# Neural-network predictions for known or invented materials (not first-principles results)

ML-HSE06+D3 run on InBSeS2 (R-3m) finished: magnetic moment = 0.00 μB per atom
ML-hybrid DFT (HSE06) run on ScSbO4 (Pnc2) finished: magnetic moment = 0.00 μB per atom
ML-DFT (r2SCAN) run on La3Y3Mg3Ru4O3 (R-3) finished: magnetic moment = 0.00 μB per atom
ML-r2SCAN+rVV10 run on SrCaZr2O6 (Pmc21) finished: magnetic moment = 0.00 μB per atom